Estimated by a model fitted to DFT

Formula, Space group, System, Functional, Result
ZnTe (zinc telluride), -, Sb–Al defect pair (Sb(Zn)–Al(Zn)), surrogate DFT-HSE06, "E_bind (Al(Zn)[1+] + Sb(Zn)[1+] -> (Al(Zn)–Sb(Zn))[2+], positive if bound) -0.14 eV"
Si (silicon), -, Fe–Bi defect pair (Fe(i)–Bi(Si)), ML-estimated DFT-HSE06, "E_bind (EF at midgap, positive if bound) -0.13 eV"
ordered Hf0.5Zr0.5O2, #7, "N–Fe defect pair (N(O)–Fe(Hf)), ordered mixed crystal", estimated DFT-HSE06, "E_bind (Fe(Hf)[4-] + N(O)[1-] -> (Fe(Hf)–N(O))[5-], positive if bound) -0.6 eV"
polar orthorhombic hafnium oxide, -, "O-vacancy-assisted migration of O-site C, +2 charge state", estimated DFT-HSE06, migration barrier 1.67 eV
GaAs (gallium arsenide), -, Be–Mo defect pair (Be(i)–Mo(Ga)), ML-predicted DFT-HSE06, "E_bind (neutral pair from neutral constituents, positive if bound) 0.96 eV"
InGaAs2, P-4m2, "W migration by the interstitial mechanism, ordered zinc-blende, charge +2", estimated DFT-r2SCAN, migration barrier 0.95 eV
α-alumina, -, Si–Si defect pair (Si(Al)–Si(Al)), surrogate DFT-HSE06, "E_bind (EF at midgap, positive if bound) -0.4 eV"
ZrO2, P42/nmc, "N migration by the vacancy mechanism, tetragonal, on O's site, paired with a vacancy of O, charge +1", ML-predicted DFT-HSE06, migration barrier 1.15 eV
4H-SiC, P63mc, F on Si's site next to interstitial K, ML-DFT-HSE06, "E_bind (neutral pair from neutral constituents, positive if bound) 2.98 eV"
ZnO (zinc oxide), -, Si–P defect pair (Si(Zn)–P(Zn)), ML-predicted DFT-HSE06, "E_bind (neutral pair from neutral constituents, positive if bound) -0.79 eV"
GaN (gallium nitride), -, N–Cl defect pair (N(i)–Cl(N)), surrogate DFT-HSE06, "E_bind (neutral pair from neutral constituents, positive if bound) 1.92 eV"
wurtzite AlN, P63mc, Mo on Al's site next to Na on Al's site, estimated DFT-HSE06, "E_bind (Mo(Al)[2+] + Na(Al)[1-] -> (Mo(Al)–Na(Al))[1+], positive if bound) 2.36 eV"
rutile (titanium dioxide), -, W–F defect pair (W(Ti)–F(O)), ML-predicted DFT-HSE06, "E_bind (F(O)[1+] + W(Ti)[0] -> (F(O)–W(Ti))[1+], positive if bound) 0.03 eV"
bixbyite indium oxide, #206, Sn–Sb defect pair (Sn(In)–Sb(In)), estimated DFT-HSE06, "E_bind (Fermi level at the host's own trapped hole's level, positive if bound) -0.7 eV"
AlAs (aluminum arsenide), -, Ge–F defect pair (Ge(Al)–F(As)), surrogate DFT-HSE06, "E_bind (neutral pair from neutral constituents, positive if bound) 1.38 eV"
tetragonal germanium dioxide, -, Co–vacancy defect pair (Co(i)–V(Ge)), surrogate DFT-HSE06, "E_bind (V(Ge)[4-] + Co(i)[2+] -> (V(Ge)–Co(i))[2-], positive if bound) 5.08 eV"